Machine-learning estimates, not calculations

{"compound": "Fe(100) (Im3̄m) deposited on Ba₂PbO₄(110) (I4/mmm)", "method": "ML-estimated r2SCAN+rVV10", "remark": "this method failed a lab check: work of separation", "work of separation W_sep [J/m^2]": 2.26}
{"compound": "Fm-3m La(111) on P63/mmc NbSe2(0001)", "method": "ML-estimated r2SCAN+rVV10", "work of separation W_sep [J/m^2]": 2.37}
{"compound": "Co₂FeAl(110) (Fm3̄m) deposited on WSi₂(110) (I4/mmm)", "method": "ML-estimated r2SCAN+rVV10", "work of separation W_sep [J/m^2]": 4.25}
{"compound": "Cu(111) on BN(0001) (layered boron nitride structure)", "method": "ML-estimated r2SCAN+rVV10", "remark": "this method failed its lab check", "work of separation W_sep [J/m^2]": 0.42}
{"compound": "P6/mmm YGa2(0001) on P63/mmc Ru(10-11)", "method": "ML-estimated r2SCAN+rVV10", "work of separation W_sep [J/m^2]": 3.65}
{"compound": "NdHg(111) (Pm3̄m) deposited on Na₂PtO₂(001) (Immm)", "method": "ML-estimated r2SCAN+rVV10", "remark": "this method failed a lab check: work of separation", "work of separation W_sep [J/m^2]": 1.06}
{"compound": "Ce(111)/Ti-terminated TiB₂(0001) (aluminium diboride structure) stack", "method": "ML-estimated r2SCAN+rVV10", "remark": "this method has passed no lab check, and failed one on pairs that react", "work of separation W_sep [J/m^2]": 3.12}
{"compound": "Ge₂ON₂(110) (Cmc2₁) deposited on AsS₂(100) (P2₁)", "method": "ML-estimated r2SCAN+rVV10", "work of separation W_sep [J/m^2]": 0.96}
{"compound": "AgMg(110)/MoSi-terminated Mo₃Si(001) (A15 structure) stack", "method": "ML-estimated r2SCAN+rVV10", "remark": "this method has passed no lab check, and failed one on pairs that react", "work of separation W_sep [J/m^2]": 2.51}
{"compound": "Co₂FeAl(111) (Fm3̄m) deposited on PtAl(111) (P2₁3)", "method": "ML-estimated r2SCAN+rVV10", "work of separation W_sep [J/m^2]": 4.67}
{"compound": "Hf₃Al₃C₅(0001) (P6₃/mmc) deposited on AuZn(111) (Pm3̄m)", "method": "ML-estimated r2SCAN+rVV10", "work of separation W_sep [J/m^2]": 2.61}
{"compound": "I4/mcm Nb5Si3(100) on F-43m NdPdBi(110)", "method": "ML-estimated r2SCAN+rVV10", "remark": "this method failed a lab check: work of separation", "work of separation W_sep [J/m^2]": 2.41}